Please note that all values here are machine-learned estimates of the indicated method's results, not actual calculations or measurements. Some random noise has been added.

For a system consisting of Pt(001) on Pd-terminated delafossite-structured PdCoO2(0001) with an amount of boron equivalent to 0.82 ML trapped beneath the film (remark: not checked against measurements), the ML-r²SCAN work of adhesion (energy per area to part the interface into relaxed surfaces, leaving the impurity where the energy is lower) is about 4.09 J/m2.
Next is CuAl2-structured Ta2Si(112) coated with Au(111), with 1/4 ML of chlorine at the boundary (remark: this method has passed no lab check, and failed one on pairs that react), where ML-r2SCAN+rVV10 puts the relaxed work of separation (impurity left on the energetically preferred surface) at 1.0 J/m2.
Checked the ML-r²SCAN work of separation for a layer of Re(0001) on a substrate of TaN-terminated TaN(11-21) (ε-TaN type) with 12.4 chlorine atoms per square nanometre sandwiched between them (remark: not checked against measurements) and got about 1.7 J/m2.
Evaluating the relaxed separation work for the Sb(0001)/Zr-terminated aluminium diboride-structured ZrB2(0001) stack with 4.8e14 atoms/cm² of boron between the layers (remark: this method has passed no lab check, and failed one on pairs that react) with ML-r2SCAN+rVV10 gives 2.1 J/m2.
This section concerns TiN(001) on ζ-Fe2N-structured Mo2C(111) with boron at a dose of 4.8e14 cm^-2 where the two meet (remark: this method has passed no lab check, and failed one on pairs that react), whose relaxed work of separation in ML-r2SCAN+rVV10 is about 2.6 J/m2.
